Calculated results with some random noise added

approximate HSE06 predicts that the H_i defect with N at a site normally held by O as its nearest neighbour in beta-Ga2O3 (C2/m) (remark: N_O–H_i(+5) may not be converged) has a ε(+5/+3) above the valence band maximum of 1.01 eV.
approximate HSE06 gives zirconium substituting for lanthanum in hexagonal La2O3 a ε(+1/-1) above the valence band maximum of 4.59 eV.
approximate HSE06 predicts that Ca replacing an Al atom paired with substitutional Ti on the Al sublattice in corundum (Al2O3) has a thermodynamic +2/+1 level above the valence band of 0.07 eV.
approximate HSE06 gives a vacancy on the W sublattice with substitutional N on the S site as its nearest neighbour in 2H-WS2 a position of the -1/-2 level above the VBM of 0.68 eV.
approximate HSE06 predicts that a B vacancy in BN (F-43m) has a location of ε(+1/0) above the valence band edge of 0.15 eV.
approximate HSE06 predicts that the Al_Zr-C_O complex in monoclinic ZrO2 has a transition level for +2/+1 relative to the VBM of 3.3 eV.
approximate HSE06 gives Re on Mo's site next to a vacancy of Mo in bulk 2H-MoS2 (remark: Re_Mo–v_Mo(-3) may not be converged; at or just beyond a band edge in HSE06) a thermodynamic charge transition level (-2/-3) from the valence band of 1.35 eV.
approximate HSE06 gives a N atom occupying an O site beside Lu substituting for Hf in monoclinic HfO2 (remark: the host may rearrange around Lu_Hf–N_O(+4); the host may rearrange around Lu_Hf–N_O(+3)) a E(+4/+3) − E_VBM of 0.07 eV.
approximate HSE06 predicts that the C_O-Sn_Si pair in α-quartz SiO2 (remark: C_O–Sn_Si(-2) has rearranged away from the named sites) has a position of the -1/-2 level above the VBM of 5.38 eV.
approximate HSE06 predicts that a nearest-neighbor pair of substitutional N on the O sublattice and a N_O substitution in anatase (TiO2) (remark: N_O–N_O(+6) may not be converged; a level of N_O–N_O may be missing) has a ε(+6/+4) above the valence band maximum of 0.82 eV.
approximate HSE06 gives one Be atom in place of a host Si atom and the B_C substitutional defect on neighbouring sites in 4H-SiC (P63mc) (remark: B_C–Be_Si(+2) can rearrange into a lower defect; B_C–Be_Si(+2) has rearranged away from the named sites; B_C–Be_Si can rearrange into a lower defect) a transition level above valence band (+2/-1) of 0.34 eV.
approximate HSE06 gives a vacant O site beside Al at an Y site in bixbyite Y2O3 a thermodynamic 0/-1 level above the valence band of 5.63 eV.
approximate HSE06 gives Mg on the Cu sublattice with the N-on-O substitution as its nearest neighbour in cuprite Cu2O (remark: Mg_Cu–N_O(+1) has rearranged away from the named sites; Mg_Cu–N_O(0) has rearranged away from the named sites) a +1/0 level, VBM-referenced of 0.08 eV.
approximate HSE06 predicts that Mn on Ga's site next to interstitial F in wurtzite GaN (P63mc) (remark: Mn_Ga–F_i can rearrange into a lower defect) has a -1/-2 level relative to the VBM of 3.35 eV.
approximate HSE06 gives a complex of Cu substituting for Zn and a V_Zn vacancy in wurtzite ZnO (P63mc) a thermodynamic charge transition level (-1/-2) from the valence band of 1.45 eV.
approximate HSE06 gives a Sn atom occupying a C site next to substitutional Sn on the C sublattice in diamond (remark: Sn_C–Sn_C(+1) may not be converged; Sn_C–Sn_C(0) may not be converged) a thermodynamic +1/0 level above the valence band of 1.97 eV.
approximate HSE06 gives Ge vacancy in rutile GeO2 (P42/mnm) (remark: v_Ge can rearrange into a lower defect) a ε(-2/-3) − E_V of 1.5 eV.
approximate HSE06 predicts that a vacant Zn site as a nearest neighbour of W occupying one In site in InGaZnO4 (P2/m) (an ordered alloy) has a transition level for +2/+1 relative to the VBM of 0.88 eV.
approximate HSE06 predicts that the C_N-Zr_Al pair in wurtzite AlN (remark: C_N–Zr_Al(+4) may not be converged) has a position of the +4/+3 level above the VBM of -0.27 eV.
approximate HSE06 gives C on O's site in bixbyite In2O3 (Ia-3) (remark: the host may rearrange around C_O(+4)) a thermodynamic +4/+2 level above the valence band of 2.59 eV.
approximate HSE06 gives Sn on Si's site next to Zn on Si's site in silicon a ε(-1/-2) above the valence band maximum of 1.59 eV.
approximate HSE06 gives interstitial F in diamond-cubic Ge a thermodynamic charge transition level (+1/-1) from the valence band of 0.67 eV.
approximate HSE06 gives a single Cd atom replacing In immediately neighbouring substitutional Cd on the In site in zinc-blende InP (remark: the host may rearrange around Cd_In–Cd_In(+1)) a location of ε(+1/-1) above the valence band edge of 0.19 eV.
approximate HSE06 predicts that a P_Se substitution in bulk 2H-WSe2 has a 0/-1 thermodynamic level (from VBM) of -0.05 eV.
approximate HSE06 gives the C_N-Mg_Si complex in beta-Si3N4 (P63/m) (remark: C_N–Mg_Si can rearrange into a lower defect) a -2/-3 level relative to the VBM of 3.23 eV.
approximate HSE06 predicts that substitutional O on the F sublattice paired with a V_Ca vacancy in fluorite CaF2 (remark: O_F–v_Ca(-3) may not be converged; O_F–v_Ca can rearrange into a lower defect) has a (-2/-3) level measured from the valence band maximum of 6.48 eV.
approximate HSE06 gives substitutional N on the O sublattice next to a vacancy on the O site in hafnon, HfSiO4 a E(+1/-1) − E_VBM of 3.61 eV.
approximate HSE06 gives a nearest-neighbor pair of a missing O atom and N at an O site in bixbyite Sc2O3 a location of ε(+2/+1) above the valence band edge of 1.4 eV.
approximate HSE06 predicts that the V_Si-H_i pair in zinc-blende SiGe (F-43m) (an ordered alloy) has a ε(-1/-2) above the valence band maximum of 1.18 eV.